Surrogate-model predictions

CaCO3(10-11) [R-3c] deposited on NaNO3(10-11) [R-3c] by estimated r2SCAN+rVV10 → W_sep 0.93 J/m2
Cmcm ZrGe2(010) on Pnma BaI2(100) by estimated r2SCAN+rVV10 (remark: this method failed a lab check: work of separation) → W_sep 0.45 J/m2